Rough figures, taken from calculations and perturbed at random

* 4H-silicon carbide in P6_3mc, #186, Be–Ga defect pair (BeSi–GaSi): approximate HSE (0/-) level's depth below the conduction band minimum 2.98 eV
* zircon-type hafnium silicate, Ti–H defect pair (Ti_Hf–H_i): approximate HSE (0/2-) level's depth below the conduction band minimum 2.21 eV